Machine-learning estimates, not calculations

At the ML-predicted r²SCAN+rVV10 level, a film of SrHfO3(010) on RbH(100) shows an ideal work of separation (W_sep) of 1.6 J/m².

According to ML-predicted r²SCAN+rVV10, a film of Cs2Se3(010) on XeF2(101) has an ideal work of separation (W_sep) of 0.3 J/m².

According to ML-predicted r²SCAN+rVV10, a film of TmMg(110) on NbRu(111) has an ideal work of separation (W_sep) of 4 J/m².

According to ML-predicted r²SCAN+rVV10, a film of HfSi2(010) on tetragonal ZrO2(101) (remark: this method failed a lab check: work of separation) has an ideal work of separation (W_sep) of 1.6 J/m².